Machine-learning estimates, not calculations

compound; theory; remark; work of separation [J/m²]
NaScO2(0001) (R-3m) with a FePt(101) (P4/mmm) overlayer; ML-estimated r2SCAN+rVV10; this method failed a lab check: work of separation; 0.65
Mo(100) (Im-3m) with an YAg(111) (Pm-3m) overlayer; ML-estimated r2SCAN+rVV10; -; 3.08
Bi(01-12) (R-3m) with an AuSn4(001) (Ccce) overlayer; ML-estimated r2SCAN+rVV10; -; 0.75
R-3m NaYS2(0001) on I222 Ag2BaSnS4(010); ML-estimated r2SCAN+rVV10; -; 0.3
I4/mmm Th2N2Te(102) on R-3m NaLuS2(10-14); ML-estimated r2SCAN+rVV10; -; 0.92
Dy2O3(110) (Ia-3) with an InGaAs2(100) (P-4m2) [zincblende (110)] overlayer; ML-estimated r2SCAN+rVV10; -; 0.68
Nb3B2(100) (P4/mbm) with a NiB(111) (Cmcm) overlayer; ML-estimated r2SCAN+rVV10; -; 4.25
CuCl(110) (F-43m) with a PdTe2(0001) (P-3m1) overlayer; ML-estimated r2SCAN+rVV10; this method failed a lab check: work of separation; 0.32
Ir(111) on ε-TaN-structured TaN(10−11); ML-estimated r2SCAN+rVV10; this method has passed no lab check, and failed one on pairs that react; 3.82
Pnnm CuSe2(101) on I4/mmm In(101); ML-estimated r2SCAN+rVV10; -; 0.94
P-3m1 Ag2F(01-11) on Pm-3m BaSnO3(110); ML-estimated r2SCAN+rVV10; this method failed a lab check: work of separation; 1.32
MgO(100) (Fm-3m) with a RuAl(110) (Pm-3m) overlayer; ML-estimated r2SCAN+rVV10; this method failed a lab check: work of separation; 1.11